Surrogate-model predictions

* TiSi$_{2}$(001) [Fddd] on top of Sr$_{3}$V$_{2}$O$_{8}$(0001): ML-predicted r²SCAN+rVV10 (remark: this method failed a lab check: work of separation) ideal work of separation (W$_{sep}$) 0.87 J/m²
* hexagonal Si$_{3}$N$_{4}$(10-10) on top of BaMg$_{2}$As$_{2}$(0001): ML-predicted r²SCAN+rVV10 ideal work of separation (W$_{sep}$) 1.89 J/m²
* F-43m ThNiSn(110) on P2/c MgWO4(010): ML-predicted r²SCAN+rVV10 ideal work of separation (W$_{sep}$) 0.85 J/m²
* Mg$_{2}$Si(110) on top of BiAlO$_{3}$(11-20): ML-predicted r²SCAN+rVV10 ideal work of separation (W$_{sep}$) 2.28 J/m²
* V$_{2}$GaC(0001) on top of ZrMo$_{2}$(111): ML-predicted r²SCAN+rVV10 ideal work of separation (W$_{sep}$) 5.27 J/m²
* SrAg$_{5}$(0001) on top of NbGa$_{3}$(101): ML-predicted r²SCAN+rVV10 ideal work of separation (W$_{sep}$) 2.18 J/m²
* GeS(100) on top of CaGa$_{4}$O$_{7}$(20-1): ML-predicted r²SCAN+rVV10 ideal work of separation (W$_{sep}$) 1.03 J/m²
* β-W(111) on top of K$_{3}$Bi(10-10): ML-predicted r²SCAN+rVV10 (remark: this method failed a lab check: work of separation) ideal work of separation (W$_{sep}$) 1.38 J/m²
* V$_{6}$Si$_{5}$(011) on top of W$_{2}$B(101): ML-predicted r²SCAN+rVV10 ideal work of separation (W$_{sep}$) 4.72 J/m²
* WC(11-20) on top of Ir$_{3}$Si$_{4}$(100): ML-predicted r²SCAN+rVV10 ideal work of separation (W$_{sep}$) 4.02 J/m²
* Ag(111) on top of KCl(110) (rock salt structure): ML-predicted r²SCAN+rVV10 (remark: this method failed a lab check: a work of adhesion's change between two substrates) separation work 0.43 J/m²
* Zr$_{5}$Ge$_{3}$(10-10) on top of CuInSe$_{2}$(110): ML-predicted r²SCAN+rVV10 (remark: this method failed a lab check: work of separation) ideal work of separation (W$_{sep}$) 2.53 J/m²
* Pt$_{3}$Sn(111) on top of LiYF$_{4}$(101) (scheelite structure): ML-predicted r²SCAN+rVV10 (remark: this method failed a lab check: a work of adhesion's change between two substrates) separation work 0.47 J/m²
* Sr$_{2}$NI(11-20) on top of GaP(110): ML-predicted r²SCAN+rVV10 ideal work of separation (W$_{sep}$) 0.63 J/m²
* ScNbO$_{4}$(010) on top of KAgO(110): ML-predicted r²SCAN+rVV10 ideal work of separation (W$_{sep}$) 0.64 J/m²
* Ta$_{5}$Si$_{3}$(110) on top of Ti$_{3}$Se$_{4}$(10-10): ML-predicted r²SCAN+rVV10 ideal work of separation (W$_{sep}$) 2.23 J/m²